Output of a DFT surrogate for possibly hypothetical materials

Calculations on Cu2As on BeTe(001) with ML-DFT (r2SCAN) yield an interface energy of 0.53 J/m².
With ML-r2SCAN+rVV10, we obtain for Pm-3m ScRh3(111) on Fm-3m ZrO2(111), fit 2 (remark: this method failed a lab check) a work of separation of 1.78 J/m².
With ML-r2SCAN+rVV10 with HSE06 band edges, we obtain for the BeO (11−20)/CuAu (101) interface an n-type barrier height of 5.47 eV.
With ML-HSE06 + SOC, we obtain for the junction between AlN and Ga0.5625In0.4375N, pseudomorphic on AlN(0001) (remark: this method failed a lab check) a valence-band offset (AlN minus In0.4375Ga0.5625N) of -1.24 eV.
Calculations on monoclinic SrB4O6F2 (Pc) with ML-hybrid DFT (HSE06) yield an estimated bandgap of 8.12 eV.
With ML-DFT (r2SCAN), we obtain for cubic La4C3 (I-43d) an average linear thermal expansion coefficient at 300 K of 11.4 ×10⁻⁶ K⁻¹.
Calculations on Ni4TeSb12 (Im-3) with ML-DFT (r2SCAN) yield a bulk modulus K of 77 GPa.
Calculations on triclinic ZnCu2NiO4(11-1) (P1) with ML-DFT (r2SCAN) yield an IP of 4.99 eV.